Approximate values from a learned model for possibly hypothetical materials (not calculations).

Task: estimate the ML-r2SCAN meta-GGA result for YAlMoO$_{6}$ in P4$_{2}$nm, tetragonal (at 300 K).
Answer: isotopically pure lattice thermal conductivity 4.2 W/(m K)

Task: estimate the ML-r²SCAN+rVV10 result for V2Co2GaSb in I-42d.
Answer: mean lattice thermal conductivity with one isotope of each element at 300 K by the Boltzmann equation in r2SCAN 17.4 W/(m K)

Q: What does ML-r²SCAN+rVV10 give for Rb$_{3}$In$_{2}$As$_{3}$ in Pbcn, orthorhombic (temperature: 300)?
A: The mean lattice thermal conductivity with one isotope of each element at 300 K by the Boltzmann equation in r2SCAN is 0.69 W/(m K).

Task: estimate the ML-r²SCAN+rVV10 result for ordered In$_{0.2}$Al$_{0.8}$As in P3m1, trigonal (temperature: 300).
Answer: mean lattice thermal conductivity with one isotope of each element at 300 K by the Boltzmann equation in r2SCAN 27.4 W/(m K)

Task: estimate the ML-r²SCAN+U+rVV10 result for ScWO$_{3}$ in R$\bar{3}$, rhombohedral (at 300 K).
Answer: isotopically pure lattice thermal conductivity 15.9 W/(m K)

Task: estimate the ML-r²SCAN+U result for Cu$_{2}$Co$_{3}$O$_{8}$ in P$\bar{1}$, triclinic (at 300 K).
Answer: isotopically pure lattice thermal conductivity 27.0 W/(m K)

Q: What does ML-r2SCAN meta-GGA give for HfV$_{2}$O$_{7}$ in P2$_{1}$/c, monoclinic (at 300 K)?
A: The isotopically pure lattice thermal conductivity is 1.27 W/(m K).

Q: What does ML-r²SCAN+rVV10 give for BaSr3Sn12Ge4Te20 in Pm (temperature: 300)?
A: The mean lattice thermal conductivity with one isotope of each element at 300 K by the Boltzmann equation in r2SCAN is 0.49 W/(m K).

Task: estimate the ML-r2SCAN meta-GGA result for La$_{3}$YO$_{6}$ in Ia$\bar{3}$, cubic (at 300 K).
Answer: isotopically pure lattice thermal conductivity 6.2 W/(m K)

Q: What does ML-r2SCAN meta-GGA give for CaAg2O4 in I41/a (at 300 K)?
A: The isotopically pure lattice thermal conductivity is 11.8 W/(m K).

Task: estimate the ML-r²SCAN+rVV10 result for CdGa2Te4 in I-4.
Answer: mean lattice thermal conductivity with one isotope of each element at 300 K by the Boltzmann equation in r2SCAN 3.6 W/(m K)

Q: What does ML-r²SCAN+rVV10 give for RbSc5Se8 in C2/m (at 300 K)?
A: The isotopically pure lattice thermal conductivity is 1.51 W/(m K).

Task: estimate the ML-r2SCAN meta-GGA result for Sr2MgTeO6 in Fm-3m (at 300 K).
Answer: isotopically pure lattice thermal conductivity 4.3 W/(m K)

Q: What does ML-r2SCAN meta-GGA give for ordered ZnGe$_{0.5}$Si$_{0.5}$P$_{2}$ in I$\bar{4}$, tetragonal?
A: The mean lattice thermal conductivity with one isotope of each element at 300 K by the Boltzmann equation in r2SCAN is 33 W/(m K).

Task: estimate the ML-r2SCAN meta-GGA result for BaPrSn$_{2}$S$_{6}$ in Pmc2$_{1}$, orthorhombic (at 300 K).
Answer: isotopically pure lattice thermal conductivity 1.41 W/(m K)

Task: estimate the ML-r2SCAN meta-GGA result for ordered WTe$_{0.5}$S$_{1.5}$ in P$\bar{6}$m2, hexagonal.
Answer: mean lattice thermal conductivity with one isotope of each element at 300 K by the Boltzmann equation in r2SCAN 71 W/(m K)